Surrogate-model predictions

At the ML-estimated r2SCAN+rVV10 level, the HfGe2(010)/Nb2AlC(0001) interface shows a work of separation of 4.56 J/m².
According to ML-estimated r2SCAN+rVV10, the Mo2GaC(0001)/Ti3AlC(111) interface has a work of separation of 6.11 J/m².